an ML model of a dielectric-dependent hybrid + spin-orbit coupling predicts that the interface of La₀.₅Y₀.₅Al₀.₇₅In₀.₂₅O₃ with PbZrₓSn₁₋ₓO₃ (x = 0.5), (001) orientation, at the in-plane lattice constant of CaHf₀.₂₅Ti₀.₇₅O₃ (remark: this method failed a lab check) has an electron barrier from the first layer into the second of -2.79 eV. ML-DFT-r2SCAN gives trigonal LaPdSbO₆(0001) [P312, trigonal] (from the bulk band edges) an ionization energy of 4.48 eV. ML-r2SCAN+rVV10 predicts that orthorhombic CsAgCe₂S₄ [Cmcm, orthorhombic] has a mean electron mass of 1.88 m_e. ML-DFT-HSE06 predicts that Zn4Si3Ge3O16 [P-1] has an electronic permittivity of 2.95. ML-DFT-r2SCAN gives a neutral vacancy on the Lu sublattice in monoclinic Lu₇GaO₁₂ [C2/c, monoclinic] (at the Lu-rich extreme) a defect formation energy of 13.68 eV. ML-DFT-r2SCAN gives orthorhombic Hf₇Si₂₀B₁₄ [Fmmm, orthorhombic] an energy of formation of -0.26 eV/atom. ML-DFT-r2SCAN gives tetragonal MnCu(112) [P4/mmm, tetragonal] a surface energy of 1.79 J/m2. ML-r2SCAN+U and HSE06 predicts that triclinic KRbCoSi₄O₁₀ [P1̄, triclinic] has a static permittivity of 5.74. ML-DFT-r2SCAN predicts that V and Al on each other's sites in orthorhombic V₁₂Al₃Sn [Pmmm, orthorhombic] (charge: 0) has an energy to exchange two nearby atoms of 0.32 eV. ML-DFT-r2SCAN predicts that hexagonal Zr₂Nb₃Ru(202̄1) [P6₃/mmc, hexagonal] has an adsorption energy of H by r2SCAN of -1.24 eV. ML-RPBE predicts that monoclinic FeCoP₆(100) [Pm, monoclinic] has an adsorption energy of H by RPBE of -0.29 eV. ML-DFT-HSE06 gives a neutral vacancy on the Te sublattice in monoclinic RuTeSe [P2₁/c, monoclinic] (at the Te-rich extreme) a defect formation energy of 3.87 eV. ML-r2SCAN+U predicts that monoclinic Mn₂WF₇ [C2, monoclinic] (remark: without LO-TO splitting) has a top optical phonon of 570 cm-1. ML-r2SCAN+rVV10 predicts that rhombohedral CsTbSe₂(101̄10) [R3̄m, rhombohedral] (from the bulk band edges) (remark: 4f levels left out) has an ionization energy of 4.45 eV. ML-r2SCAN+U gives CoPtTaO6 [P42nm] a shear modulus of 103 GPa. ML-DFT-HSE06 predicts that CsMn2V2O7Cl [Cmc21] has a predicted band gap of 3.33 eV.